amorphous Ge30Sb18Se49S3; ML-r²SCAN+rVV10 (remark: a learned potential made the glass); formation energy per atom (E_form): -0.13 eV per atom
amorphous Si20P26Ga7S47; ML-r²SCAN+rVV10 (remark: a learned potential made the glass); formation energy per atom (E_form): -0.40 eV per atom
SiO₂-Ta₂O₅-Y₂O₃ glass (molar ratio 52.9:25:22.1); ML-DFT-r2SCAN (remark: a learned potential made the glass); predicted bandgap energy with band tails included: 4.03 eV
TiN(100)/Ca₄Al₆O₁₃(100) interface; ML-r²SCAN+rVV10 with HSE06 band edges (remark: this method failed a lab check); Schottky barrier to the conduction band: 0.91 eV
Cs₂PH₁₁N₆ (space group P1); ML-DFT-r2SCAN; predicted band gap E_g: 3.64 eV
Ni₈ZnMg₃O₁₂(001) slab (space group Immm), from the bulk band edges; ML-DFT-HSE06; E_vac − E_VBM: 5.57 eV
C₁₃H₁₄O₇ (space group C2/c); ML-r²SCAN+rVV10 (remark: without LO-TO splitting); highest phonon wavenumber at q = 0 (without LO–TO splitting): 3339 cm⁻¹
Sr2NdBiO6 (space group C2/m); ML-DFT-r2SCAN; electronic part of the relative permittivity (ε_el): 4.24
C12H17N3O2S (space group Pc), C vacancy; ML-DD-RSH-CAM (remark: further charges may be stable); (0/-) level relative to the valence band maximum: 4.58 eV
amorphous La77B16Zn7 oxide; ML-r²SCAN with HSE06's shift (remark: a learned potential made the glass; this method failed a lab check); predicted Tauc bandgap E_g: 5.00 eV
amorphous Ga0.9Sr0.1O1.45 on GaN; ML-r²SCAN with hybrid band edges (remark: a learned potential made the glass; this method failed a lab check); conduction band offset (Ga₀.₉Sr₀.₁O₁.₄₅ minus GaN): 0.58 eV
Be₄Hf₃NbGe₄(0001) slab (space group P3̄m1); ML-DFT-PBEsol; surface energy: 1.84 J m-2
AgIn2AsS2 (space group I-4m2), N on S's site, in the growth that favours it most; ML-r²SCAN+rVV10 with HSE06 band edges (remark: further charges may be stable); E_form (E_F at midgap): 3.38 eV
RbTaF6 (space group R-3), (01-12) surface; ML-DFT-r2SCAN; E_vac − E_VBM: 9.95 eV
MgS0.3125Se0.6875/Al0.6875Ga0.3125As0.3125Sb0.6875 on ZnTe(001); ML-HSE06 with spin–orbit coupling (remark: this method failed a lab check); valence band step from Al₀.₆₈₇₅Ga₀.₃₁₂₅As₀.₃₁₂₅Sb₀.₆₈₇₅ to MgS₀.₃₁₂₅Se₀.₆₈₇₅: -2.11 eV
TiO₂-Ta₂O₅-BaO glass (molar ratio 51.2:25:23.8); ML-r²SCAN+rVV10 (remark: a learned potential made the glass); formation energy per atom (E_form): -3.24 eV per atom
amorphous Fe65B28Si7; ML-DFT-r2SCAN (remark: a learned potential made the glass; the modulus is about 15% above a fully relaxed glass's); elastic modulus (E): 200 GPa
InCuCa₄ (space group Imma); ML-DFT-r2SCAN; plasma frequency ω_p: 2.66 eV
AlAu₁₂Fe₃ (space group P4/mmm); ML-DFT-r2SCAN; plasma frequency ω_p: 4.48 eV
LaSr₄AsSe₄ (space group I4/m); ML-r²SCAN+rVV10; conduction-band effective mass: 0.40 m₀
Y₃ONS₂ (space group C2/m), Mg replacing Y; ML-DFT-HSE06 (remark: further charges may be stable); (0/-) level relative to the valence band maximum: 0.68 eV
Ti₃MgCa₃Si₃F₈ (space group P3m1), Ca-on-Si antisite defect; ML-DD-RSH-CAM (remark: further charges may be stable); (+/0) level relative to the valence band maximum: 0.80 eV
ML WS₂/NiSi₂(110) interface; ML-r²SCAN+rVV10 with HSE06 band edges (remark: this method failed a lab check); Schottky barrier to the conduction band: 1.01 eV
Sn₄Cd₄SbAs₇ (space group F4̄3m); ML-DFT-r2SCAN; K_0: 50.6 GPa
In₃Tl₂KSe₆(102̄) slab (space group C2/m); ML-r²SCAN+rVV10; surface energy: 0.38 J m-2
Zn₁₀Ta₁₇Hf₁₇ (space group P4̄m2); ML-DFT-r2SCAN; plasma frequency ω_p: 2.79 eV
BiIn₀.₂₅Sc₀.₇₅O₃/BaTi₀.₇₅Sn₀.₂₅O₃ heterojunction on Sr₀.₅Pb₀.₅SnO₃(001); an ML model of a dielectric-dependent hybrid with spin–orbit coupling (remark: this method failed a lab check); valence band step from BaSn₀.₂₅Ti₀.₇₅O₃ to BiSc₀.₇₅In₀.₂₅O₃: 0.77 eV
ZrCo/InGaP₂(001) stack; ML-r²SCAN with HSE06 band edges (remark: this method failed a lab check); Schottky barrier to the conduction band: 0.63 eV
film of Ti₅Al₂C₃(0001) on Mg(101̄1); ML-r²SCAN+rVV10 (remark: this method failed a lab check); separation work: 2.73 J m-2
VYSbO₆(110) slab (space group P4₂nm); ML-r²SCAN+U; surface energy: 0.88 J m-2
Cr₂InTe₆Au₂Se₂(0001) slab (space group R3̄m); an ML model of the study of adsorption in HSE06 (starting from r²SCAN's structures); adsorption energy E_ads of H at the HSE06 level: 0.00 eV
AlInP₂(100) [zincblende (110)]/CaO₂H₂(0001); ML-r²SCAN+rVV10 with HSE06 band edges; valence band step from CaO₂H₂ to AlInP₂: 1.36 eV